ML-r2SCAN gives Mg3Sn6P8 (magnesium tin phosphide) (space group P4332, cubic) a mh* of 2.19 mₑ.
ML-r2SCAN+rVV10 predicts that Cs4Cd5PdS8 (cesium cadmium palladium sulfide) (space group C2/c, monoclinic) has an effective mass of electrons of 6.2 mₑ.
ML-r2SCAN gives intermetallic Ta6Rh5Pt (space group Immm, orthorhombic) a formation energy per atom of -0.55 eV/atom.
ML-r2SCAN+rVV10 predicts that a neutral zinc vacancy (V_Zn) in zinc-blende ZnTe (Zn-rich) has a defect formation enthalpy ΔHf of 2.49 eV.
ML-HSE06 gives TlGdZr2O6 (thallium gadolinium zirconium oxide) (space group I-4m2, tetragonal) an estimated E_gap of 3.49 eV.
ML-r2SCAN+rVV10, without spin-orbit coupling, averaged at 300 K, over all directions predicts that BeAlAsTe (space group Pmn21, orthorhombic) has an average effective mass of holes of 0.45 mₑ.
ML-r2SCAN gives the (01-15) surface of In2Zr5N3 (space group R-3m) a surface energy σ of 1.63 J m⁻².
ML-r2SCAN+rVV10 gives P21/m Pt6Si5(001) on I41/amd SrCu2O2(100) (remark: this method failed a lab check) an interfacial work of separation of 2.12 J m⁻².
ML-r2SCAN+U gives Na3V5O8 (space group C2/m) an effective mass of electrons of 3.8 mₑ.
ML-r2SCAN predicts that a neutral oxygen vacancy (V_O) in AgBe2BO4 (space group I-42m, tetragonal) (O-rich) has a defect formation enthalpy ΔHf of 4.97 eV.
ML-r2SCAN gives a (010) slab of LaIr3Si2 (lanthanum iridium silicide) (space group Imma, orthorhombic) a WF of 3.91 eV.
ML-DD-RSH-CAM gives a scandium-on-yttrium antisite (Sc_Y) in LaYSc2O6 (lanthanum yttrium scandium oxide) (space group I-4c2, tetragonal) (remark: further charges may be stable) a transition level ε(0/-) measured from the VBM of 5.97 eV.
ML-r2SCAN+rVV10 gives the (110) surface of Y4Bi3 (space group I-43d) a surface energy σ of 1.07 J m⁻².
ML-r2SCAN+rVV10 predicts that GaSnSe3 (gallium tin selenide) (space group P-31m, trigonal) (300 K) has a lattice thermal conductivity without isotope scattering of 1.95 W/m·K.
ML-HSE06 with spin–orbit coupling gives the interface of InGaN (In fraction 0.0625) with InAlN (In fraction 0.125) on a (10−10) ZnO substrate (remark: this method failed a lab check) a valence band step from the second layer to the first layer of 0.41 eV.
ML-r2SCAN+rVV10 predicts that non-crystalline 63TeO2–28.3HfO2–8.7Ta2O5 (mol%) (remark: a learned potential made the glass) has a mass per unit volume of 6.55 g/cm³.
ML-r2SCAN+rVV10 predicts that non-crystalline Sb19P5Se76 (remark: a learned potential made the glass) has a formation energy of -0.04 eV/atom.
ML-r2SCAN predicts that a single Na ↔ U site swap in Na4UO5 (sodium uranium oxide) (space group I4/m, tetragonal) (charge: 0) has a defect formation energy E_form of a closely spaced antisite pair of 4.45 eV.
ML-r2SCAN+rVV10 with HSE06 band edges gives CaO(100) on top of CuGaSe2(110) a valence band step from the substrate to the film of -1.67 eV.
ML-r2SCAN gives the Nb/GaSb(100) interface an interfacial energy γ of 0.48 J m⁻².
ML-r2SCAN predicts that Mg4Ga4Ag4Te9Se3 (space group P21/c, monoclinic) has an estimated E_gap of 1.30 eV.
ML-r2SCAN predicts that NaLiZnTe2 (sodium lithium zinc telluride) (space group I-4m2, tetragonal) (300 K) has a lattice thermal conductivity without isotope scattering of 1.27 W/m·K.
ML-r2SCAN gives the Ta3Au/BAs(001) interface an interfacial energy γ of 1.09 J m⁻².
ML-r2SCAN+rVV10 gives a (100) slab of Y12Mg2Zn4N3 (yttrium magnesium zinc nitride) (space group Fd-3m, cubic) a WF of 3.19 eV.
ML-r2SCAN predicts that Os4CdSi12 (osmium cadmium silicide) (space group Cm, monoclinic) has a formation energy per atom of -0.20 eV/atom.
ML-r2SCAN predicts that Hf7TiIn7Ru3Rh14 (space group P4mm, tetragonal) has an estimated E_gap of 0.00 eV.
ML-HSE06 predicts that amorphous As46Ta32Ti22 oxide (remark: a learned potential made the glass) has an estimated Eg including tail states of 4.35 eV.
ML-r2SCAN+U gives K6BaMo4F25 (potassium barium molybdenum fluoride) (space group R-3, rhombohedral) a mh* of 28.4 mₑ.
ML-r2SCAN predicts that Sr2Zn2Ga2PdPt (space group Cmce) has a formation energy per atom of -0.63 eV/atom.
ML-r2SCAN+U predicts that Fe and O on each other's sites in Fe8O9 (space group P-1) (charge: 0) has a defect formation energy E_form of a closely spaced antisite pair of 5.87 eV.
ML-r2SCAN+rVV10 with HSE06 band edges gives a sulfur vacancy (V_S) in Be4AlC2HS (space group P63mc, hexagonal) (at the allowed chemical potentials that minimize its formation energy) (remark: further charges may be stable) a defect formation enthalpy with the Fermi energy at midgap of 2.34 eV.
ML-r2SCAN+U predicts that Al3VO6 (space group C2) has a bulk modulus of 232 GPa.